Approximate values: calculated results with some random noise added.

Using approximate r²SCAN+rVV10, we find that the unrelaxed work of separation W_sep for the Pt(111)/ML h-BN contact is 0.4 J/m^2.
If approximate r2SCAN meta-GGA is used for interstitial Ni (Niᵢ) diffusion in hexagonal BN (P6₃/mmc, q=0), the resulting (0 0 1) in-plane migration barrier is about 0.05 eV.
Estimated E_bind (> 0 is attractive) for neutral defects for Ga on Al's site next to Ge on Al's site in α-Al2O3 (R-3c) (approximate HSE06 hybrid DFT): -0.21 eV.
System: Al-vacancy-assisted migration of Al-site vanadium in Al; functional: approximate r2SCAN meta-GGA; vacancy–solute binding energy (positive values indicate attraction): about 0.06 eV.
The approximate r2SCAN meta-GGA functional places the segregation energy relative to bulk silicon for the Ge/Si(110) heterojunction with Bi on an interfacial Ge or Si site (at a coverage of 1.59 × 10¹⁴ atoms cm⁻²) at about 0.00 eV.
The value we adopt for the approximate HSE06 hybrid DFT E_bind (> 0 is attractive) for Fermi level at the host's own trapped hole's level of the (Al_La–Hᵢ) defect complex in A-type La₂O₃ is 0.1 eV.
Here the E_bind (> 0 is attractive) for neutral defects for the (C_O–Zr_In) defect complex in bixbyite In₂O₃ (Ia-3) is given by approximate HSE06 hybrid DFT as about -0.8 eV.
Property: energy of the highest saddle point for an impurity jump; system: Ga-vacancy-assisted migration of Ga-site Zn in GaSb (q=-4) (remark: The guest and the vacancy have formal charges of one sign, so they may repel, and be kept together only by the definition); approximate HSE06 hybrid DFT value: about 1.29 eV.
For a system consisting of Ta-vacancy-assisted migration of Ta-site Mn in bcc Ta (Im-3m), the approximate r2SCAN meta-GGA energy barrier for three-dimensional migration is about 0.9 eV.
The approximate HSE06 hybrid DFT functional places the E_bind (> 0 is attractive) for neutral defects for Al on Y's site next to Ge on Y's site in cubic Y2O3 (Ia-3) at about 0.99 eV.
For a ZnAs(010) (Pbca)/NiF₂(100) (P4₂/mnm) stack, we find the approximate r²SCAN+rVV10 with HSE06 band edges CBO (ZnAs − NiF₂) to be -2.1 eV.
For reference, the approximate HSE06 hybrid DFT metastable transition level (5+/6+) above Ev for the (N_O–Hᵢ) defect complex in argutite (GeO₂) (remark: N_O–H_i(+6) can rearrange into a lower defect; N_O–H_i(+6) may not be converged; the host may rearrange around N_O–H_i(+6)) is about 0.3 eV.
